Properties predicted by machine learning for possibly hypothetical materials:

Formula & Theory & Remark & Result \\
\hline
La0.5Y0.5InO3/SrZr0.75Hf0.25O3 heterojunction on Ca0.5Pb0.5Zr0.5Sn0.5O3(001) & an ML model of a dielectric-dependent hybrid + spin-orbit coupling & this method failed a lab check & conduction band discontinuity ΔE_c (positive if higher in SrZr0.75Hf0.25O3) 0.5 eV \\
BaTiO3/KTa0.5Nb0.5O3 on LaScO3(001) & an ML model of a dielectric-dependent hybrid + spin-orbit coupling & this method failed a lab check & conduction band discontinuity ΔE_c (positive if higher in KTa0.5Nb0.5O3) -0.1 eV \\
β-Al0.5In0.25Ga1.25O3/β-AlIn0.5Ga0.5O3 heterojunction on β-Ga2O3(010) & an ML model of a dielectric-dependent hybrid + spin-orbit coupling & this method failed a lab check & conduction band discontinuity ΔE_c (positive if higher in β-AlIn0.5Ga0.5O3) -0.2 eV \\
K0.5Ag0.5SbO3/Ba0.5Pb0.5Zr0.75Ge0.25O3 heterojunction on Ca0.5Pb0.5Sn0.5Ti0.5O3(001) & an ML model of a dielectric-dependent hybrid + spin-orbit coupling & this method failed a lab check & conduction band discontinuity ΔE_c (positive if higher in Ba0.5Pb0.5Zr0.75Ge0.25O3) 3.4 eV \\